Estimates, from a fitted model

Typical value at room temperature, ML-estimated band gap energy of CsB<sub>9</sub>PbO<sub>15</sub>: 4.1 eV
Typical value at room temperature, ML-estimated band gap energy of CdBi<sub>4</sub>Te<sub>7</sub>: 0.22 eV
Typical value at room temperature, ML-estimated band gap energy of Ba0.27Ga0.73CuSe0.12S1.88: 2.2 eV
Typical value at room temperature, ML-estimated band gap energy of Cd<sub>3</sub>NO<sub>4</sub>Br: 3.8 eV
Typical value at room temperature, ML-estimated band gap energy of CsMg<sub>0.75</sub>InHg<sub>0.25</sub>Se<sub>3</sub>: 2.4 eV
Typical value at room temperature, ML-estimated band gap energy of InErTe<sub>3</sub>: 0.8 eV
Typical value at room temperature, ML-estimated band gap energy of Al<sub>0.66</sub>In<sub>0.34</sub>N: 3.4 eV
Typical value at room temperature, ML-estimated band gap energy of Ni<sub>0.06</sub>Eu<sub>0.94</sub>In<sub>2</sub>O<sub>4</sub>: 2.8 eV
Typical value at room temperature, ML-estimated band gap energy of Cu<sub>3</sub>Cs<sub>2</sub>I<sub>8</sub>: 2.8 eV
Typical value at room temperature, ML-estimated band gap energy of K<sub>3</sub>Sb<sub>0.3</sub>As<sub>0.7</sub>: 0.8 eV
Typical value at room temperature, ML-estimated band gap energy of Na<sub>2</sub>Nb<sub>4</sub>Se<sub>3.84</sub>S<sub>0.16</sub>O<sub>19</sub>: 3.6 eV
Typical value at room temperature, ML-estimated band gap energy of CoZnAlO<sub>4</sub>: 2.2 eV
Typical value at room temperature, ML-estimated band gap energy of NiRbI<sub>3</sub>: 1.5 eV
Typical value at room temperature, ML-estimated band gap energy of Ga<sub>0.95</sub>In<sub>0.05</sub>Mo<sub>4</sub>S<sub>8</sub>: 0.47 eV
Typical value at room temperature, ML-estimated band gap energy of Ge<sub>0.74</sub>Si<sub>0.26</sub>O<sub>2</sub>: 5.8 eV
Typical value at room temperature, ML-estimated band gap energy of BiK<sub>9</sub>Te<sub>6</sub>: 1.2 eV